Neural-network predictions for materials that may not exist (not calculations)

formula, space group, method, bulk modulus [GPa]
Al2LaPd2, "P4/nmm, #129", ML-DFT-r2SCAN, 104